{"compound": "film of cubic CaTe(100) on cubic BP(110)", "method": "ML-r2SCAN+rVV10 with HSE06 band edges", "valence offset (film less substrate) [eV]": -0.01}
{"compound": "a-(Al2O3)0.5(Y2O3)0.167(HfO2)0.333", "method": "ML-r2SCAN+rVV10", "remark": "a learned potential made the glass", "Young's modulus [GPa]": 139}
{"compound": "LaSc2CuAg", "space_group": "#63", "method": "ML-r²SCAN", "estimated band gap [eV]": 0.00}
{"compound": "SrYF5", "space_group": "#15", "system": "substitutional S impurity at the F site", "method": "ML-r2SCAN with HSE06 band edges", "remark": "further charges may be stable", "transition level above valence band (0/-1) [eV]": 4.47}